Surrogate-model predictions

## NbB(001)/Ni₃Sn₄(201̄) stack
surrogate r2SCAN+rVV10 results
work of separation per unit area: 3.2 J m-2

## I41/amd Sn(110) on Pmn21 Te2SO7(110)
surrogate r2SCAN+rVV10 results
remark: this method failed a lab check: work of separation
work of separation per unit area: 0.6 J m-2

## LiZnP(110)/RuP₂(101) stack
surrogate r2SCAN+rVV10 results
work of separation per unit area: 1.5 J m-2

## TmTl(110)/Pd₂B(010) stack
surrogate r2SCAN+rVV10 results
work of separation per unit area: 2.8 J m-2

## Y₄C₅(100)/hexagonal Co(101̄0) stack
surrogate r2SCAN+rVV10 results
work of separation per unit area: 2.3 J m-2

## P63/mmc LaSeF(10-10) on R-3c Al2O3(0001)
surrogate r2SCAN+rVV10 results
work of separation per unit area: 1.1 J m-2

## LaZn₅(112̄1)/Zr₉S₂(001) stack
surrogate r2SCAN+rVV10 results
work of separation per unit area: 2.8 J m-2

## LiGa(111)/CaCrO₄(100) stack
surrogate r2SCAN+rVV10 results
remark: this method failed a lab check: work of separation
work of separation per unit area: 1.3 J m-2

## RuAl(110) bonded to MoO₂(100)
surrogate r2SCAN+rVV10 results
remark: this method has passed no lab check, and failed one on pairs that react
interface separation energy: 2.2 J m-2

## Ti₂C(110)/BaSnO₃(110) stack
surrogate r2SCAN+rVV10 results
remark: this method failed a lab check: work of separation
work of separation per unit area: 4.3 J m-2

## NbAs(001)/ScAs(100) stack
surrogate r2SCAN+rVV10 results
work of separation per unit area: 2.8 J m-2

## CuAu(101) bonded to Sr-terminated SrVO₃(001)
surrogate r2SCAN+rVV10 results
remark: this method has passed no lab check, and failed one on pairs that react
interface separation energy: 1.2 J m-2